Surrogate-model predictions for known or invented materials (not simulated directly)

formula	functional	remark	barrier height Φ_Bn [eV]
NbIr(101)/SrS(100) interface, fit 2	ML-r²SCAN+rVV10 with HSE06 band edges	this method failed a lab check	0.50
hexagonal C(0001)/SrCuAs(11-20) interface	ML-r²SCAN+rVV10 with HSE06 band edges	this method failed a lab check	0.67
Ir(100)/MnO2(110) interface	ML-r²SCAN+rVV10 with HSE06 band edges	this method failed a lab check	0.22
PdHg(101)/Cu2CdSiTe4(001) interface	ML-r²SCAN+rVV10 with HSE06 band edges	this method failed a lab check	0.53
Cu(100)/Sc2Se3(001) interface	ML-r²SCAN+rVV10 with HSE06 band edges	this method failed a lab check	0.20
TaAs(001)/Si3Ge(110) [diamond structure (100)] interface	ML-r²SCAN+rVV10 with HSE06 band edges	this method failed a lab check	0.44
Nb3Ge(110)/ZnGa2O4(100) interface	ML-r²SCAN+rVV10 with HSE06 band edges	this method failed a lab check	0.57
Cr3C(011)/Ba4Ta2O9(0001) interface	ML-r²SCAN+rVV10 with HSE06 band edges	this method failed a lab check	1.39
Mg(0001)/Ca3Ti2O7(100) interface	ML-r²SCAN+rVV10 with HSE06 band edges	this method failed a lab check	0.28
Bi(0001)/Bi2MoO6(100) interface	ML-r²SCAN+rVV10 with HSE06 band edges	this method failed a lab check	0.15
BaPd(010)/SiO2(001) (I-42d) interface	ML-r²SCAN+rVV10 with HSE06 band edges	this method failed a lab check	2.09
TiAlN2(001) [rock salt (100)]/Ba3Nb2O8(01-12) interface	ML-r²SCAN+rVV10 with HSE06 band edges	this method failed a lab check	0.85
TiN(100)/Ba3P14(011) interface	ML-r²SCAN+rVV10 with HSE06 band edges	this method failed a lab check	0.43
Pm-3m TmIn3(110) on R-3m NaErS2(0001)	ML-r²SCAN+rVV10 with HSE06 band edges	this method failed a lab check; 4f levels left out	0.49
P63/m Nb3Te4(11-20) on F-43m BAs(111)A, fit 3	ML-r²SCAN+rVV10 with HSE06 band edges	this method failed a lab check	1.14
MoP2(111)/BiInO3(100) interface	ML-r²SCAN+rVV10 with HSE06 band edges	this method failed a lab check	1.50